Surrogate-model predictions

ML-HSE predicts that the sodium-carbon pair (Na(Zn)–C(i)) in zinc oxide (ZnO) (remark: shallow levels aren't counted) has a transition level below conduction band (0/-1) of 0.17 eV.

estimated HSE predicts that the titanium-zinc pair (Ti(Zr)–Zn(Zr)) in monoclinic zirconium dioxide (remark: shallow levels aren't counted) has a transition level below conduction band (0/-2) of 3.98 eV.

ML-estimated HSE gives the scandium-nitrogen pair (Sc(Si)–N(i)) in 4H-silicon carbide in P63mc, No. 186 (remark: shallow levels aren't counted) a transition level below conduction band (+1/0) of 2.52 eV.

ML-HSE gives Mo on Sn's site next to interstitial Fe in rutile SnO2 in P42/mnm (remark: shallow levels aren't counted) a transition level below conduction band (+3/+2) of 1.51 eV.

surrogate HSE predicts that Fe on Si's site next to interstitial Co in zinc-blende SiGe in F-43m (an ordered alloy) (remark: shallow levels aren't counted) has a transition level below conduction band (+1/0) of 0.19 eV.

ML-estimated HSE gives Al replacing B adjacent to Zn replacing B in BN in F-43m (remark: shallow levels aren't counted) a transition level below conduction band (0/-1) of 4.6 eV.

ML-HSE predicts that Mg on Si's site next to Nb on Si's site in beta-Si3N4 in P63/m (remark: shallow levels aren't counted) has a transition level below conduction band (0/-1) of 4.94 eV.

ML-estimated HSE predicts that the hafnium-tungsten pair (Hf(In)–W(In)) in cubic indium(III) oxide (remark: shallow levels aren't counted) has a transition level below conduction band (+4/+3) of 0.38 eV.